# Learned estimates of DFT results

ML-r2SCAN+U run on thallium iron oxide (TlFeO2) (R-3m) (remark: without LO-TO splitting) finished: top zone-centre optical mode = 558 cm⁻¹
ML-r2SCAN with HSE06 band edges run on Ru contact on diamond(111) (remark: this method failed a lab check) finished: n-type Schottky barrier = 4.4 eV
ML-r2SCAN+rVV10 with HSE06 band edges run on CuPd(110) on top of YF3(111) (β-YF3 structure) finished: n-type Schottky barrier = 4.6 eV
ML-r2SCAN+rVV10 run on Sb22Ge35Te30Se13 glass (remark: a learned potential made the glass) finished: mass density ρm = 5.5 g/cm^3